Calculated results with some random noise added

Mg on Zr's site next to Ti on Zr's site in m-ZrO2 was studied in approximate HSE06, where its Fermi-level-dependent binding energy at the conduction band's bottom equals -0.03 eV.
Within approximate r2SCAN, B(i) in the -1 charge state in diamond (unpaired electrons: 2) is found to have a migration barrier (in all three dimensions) of 4.23 eV.
Interstitial Ge in the 0 charge state in BAs in F-43m (zinc-blende) was studied in approximate r2SCAN, where its migration barrier (in all three dimensions) equals 1.69 eV.
A S_C substitution paired with an O_i interstitial in 4H-SiC in P63mc was studied in approximate HSE06 (remark: at or just beyond a band edge in HSE06), where its ε(0/-1) − E_V equals 3.41 eV.
Within approximate HSE06, Be on Al's site next to Be on Al's site in zinc-blende AlAs is found to have a pair binding energy (Be_Al(-1) + Be_Al(-1) + 2 h⁺ → Be_Al–Be_Al(0)) of 0.47 eV.
Within approximate HSE06, the nearest-neighbour configuration of La at a site normally held by Zr and one Sc atom in place of a host Hf atom in HfZrO4 in Pc (an ordered alloy) is found to have a Fermi-level-dependent binding energy at the conduction band's bottom of -0.4 eV.
Within approximate HSE06, the Zn interstitial with Na substituting for Zn as its nearest neighbour in wurtzite ZnO (remark: Na_Zn–Zn_i(+1) has rearranged away from the named sites; a level of Na_Zn may be missing) is found to have a binding energy with the Fermi level at mid-gap of 2.25 eV.
Fluorine on the oxygen site beside aluminum substituting for titanium in rutile TiO2 was studied in approximate HSE06 (remark: sensitive to the host's soft mode), where its thermodynamic charge transition level (0/-1) from the valence band equals 2.94 eV.